Mo_Zn in ordered Mg1.5Zn1.5MoN4 (P3) was studied in ML-r²SCAN with HSE06 band edges (remark: further charges may be stable), where its transition level above valence band (0/-1) equals 3.14 eV.